Estimates from a network trained on simulations for known or invented materials (not calculations):

Calculations on Al$_2$CaPt$_7$Sc$_2$ (space group R$\bar{3}$m, No. 166) with ML-r²SCAN yield a lateral contraction ratio ν of 0.307.
With ML-r²SCAN, we obtain for Sc$_2$SeTi (space group Cmcm, No. 63) a lateral contraction ratio ν of 0.244.
Calculations on In$_3$La$_4$Rh (space group P4/mmm, No. 123) with ML-r²SCAN yield a lateral contraction ratio ν of 0.356.
With ML-r²SCAN, we obtain for ordered Mg$_{0.5}$Zn$_{0.5}$S (space group Pna2$_1$, No. 33) a lateral contraction ratio ν of 0.331.
Calculations on ScFe2B3Ir (space group I4/mmm) with ML-r²SCAN yield a lateral contraction ratio ν of 0.275.
With ML-r²SCAN, we obtain for CaMg$_3$Pd$_4$ (space group P4/mmm, No. 123) a lateral contraction ratio ν of 0.372.
Calculations on As$_2$CaO$_8$Zn$_2$ (space group P$\bar{1}$, No. 2) with ML-r²SCAN yield a lateral contraction ratio ν of 0.318.
With ML-r²SCAN, we obtain for C$_3$WZr$_3$ (space group Cmcm, No. 63) a lateral contraction ratio ν of 0.238.